Estimates for ideal, clean interfaces

## Cr2AlC(0001)/Co2MnGe(100) interface
ML-predicted r²SCAN+rVV10 results
separation work: 5.58 J m-2

## TiTe2(0001)/Ba3Nb2O8(0001) interface
ML-predicted r²SCAN+rVV10 results
remark: this method failed a lab check: work of separation
separation work: 0.3 J m-2

## hexagonal Co(0001)/NdZn(110) interface
ML-predicted r²SCAN+rVV10 results
separation work: 3.13 J m-2

## Pm-3m HoMg(110) on Fd-3m La2Hf2O7(110)
ML-predicted r²SCAN+rVV10 results
remark: this method failed a lab check: work of separation
separation work: 1.12 J m-2

## monoclinic Al2O3(100)/BaCu2O2(101) interface
ML-predicted r²SCAN+rVV10 results
separation work: 0.49 J m-2

## Fm-3m BaF2(111) on I-42d CdSnAs2(110)
ML-predicted r²SCAN+rVV10 results
separation work: 0.31 J m-2

## P-6m2 WN(0001) on P42/n Nb3Si(100)
ML-predicted r²SCAN+rVV10 results
separation work: 5.42 J m-2

## Ni(100)/HfW2(100) interface
ML-predicted r²SCAN+rVV10 results
separation work: 5.17 J m-2

## Ir2P(110)/TiNb3O6(10-11) interface
ML-predicted r²SCAN+rVV10 results
remark: this method failed a lab check: work of separation
separation work: 1.37 J m-2

## Ta2N(11-2-1)/SrF2(111) interface
ML-predicted r²SCAN+rVV10 results
remark: this method failed a lab check: work of separation
separation work: 0.78 J m-2

## KCl(110) covered by V(110)
ML-predicted r²SCAN+rVV10 results
remark: this method failed a lab check: a work of adhesion's change between two substrates
ideal work of separation (W_sep): 0.61 J m-2

## AlAs(100)/ZnSe(100) interface
ML-predicted r²SCAN+rVV10 results
separation work: 2.34 J m-2